# Approximate values from a learned model for known or invented materials (not calculations)

With ML-r²SCAN, we obtain for the (0001) surface of CsHoNi4Si4 (P63mc) an E_surf of 0.36 J/m2.